Machine-learning estimates, not calculations

Q: What does ML-estimated HSE06 give for an interstitial N atom paired with the Cu_i defect at nearest-neighbour distance in 4H-SiC (remark: shallow levels aren't counted)?
A: The ε(+2/+1) referenced to the valence band edge is 0.35 eV.

Q: What does surrogate HSE06 give for Ca replacing a Hf atom paired with interstitial Co in baddeleyite-type HfO2 (remark: shallow levels aren't counted)?
A: The transition level above valence band (0/-1) is 3.34 eV.

Q: What does ML-r2SCAN give for Ru in interstitial configuration with charge +2 in Al2O3 in C2/m (θ-phase)?
A: The energy barrier for diffusion (excluding formation) is 1.38 eV.

Task: estimate the ML-estimated HSE06 result for the first-neighbour pair formed by interstitial C and Mg substituting for Zr in monoclinic ZrO2 in P21/c.
Answer: binding energy at E_F = the conduction band's bottom -0.52 eV